compound	symmetry	functional	remark	result
amorphous Sn29Se48S23	-	ML-r2SCAN	a learned potential made the glass	static relative permittivity 13
(1$\bar{2}$0) BBi surface	P$\bar{1}$, triclinic	ML-r2SCAN+rVV10	-	surface energy 0.3 J/m2
cubic Mg$_{2}$Si(110) covered by rhombohedral CsICl$_{2}$(11$\bar{2}$0)	-	ML-r2SCAN+rVV10	this method failed a lab check	work of interfacial separation 1.2 J/m2
(010) NaSi$_{3}$Sb$_{3}$ surface	Pbam, orthorhombic	ML-r2SCAN	-	ionization potential 4.2 eV